Estimates, from a fitted model

compound | ML-estimated Debye characteristic temperature [kelvins]
LaRhC5 = 389
Lu<sub>5</sub>SiB<sub>2</sub> = 266
Fe2.64Ga0.36O4 = 539
Fe<sub>3</sub>GaCa (No. 205) = 342
Ir<sub>3</sub>Re<sub>7</sub> = 429
Ni<sub>2</sub>AlGa = 388
BiCu<sub>0.95</sub>Ni<sub>0.05</sub>SO = 272
GeH2 = 241
Gd<sub>9</sub>LaSi<sub>4</sub> = 224
As₂Ca₄NaSb = 284
In<sub>12</sub>Fe<sub>4</sub>Mg = 259
SrSc<sub>2</sub>Se<sub>4</sub> = 273
YLi = 256
Ir<sub>7</sub>Ag<sub>9</sub>Mn<sub>3</sub>Hf<sub>2</sub> = 244
Cr<sub>2</sub>Sr<sub>3</sub>I<sub>4</sub>O<sub>16</sub> = 289
In<sub>5</sub>Al<sub>2</sub>Lu = 188